Machine-learning estimates, not calculations

ML-HSE06 gives S on the O site next to an Y atom occupying a Hf site in HfO2 (Pca21) (remark: shallow levels aren't counted) a position of the +1/-1 level above the VBM of 2.22 eV.